Surrogate-model predictions for known or invented materials

Calculations on ScCu2Ga on InGaAs2(110) with ML-r²SCAN with HSE06 band edges (remark: this method failed a lab check) yield an electron barrier of -0.31 eV.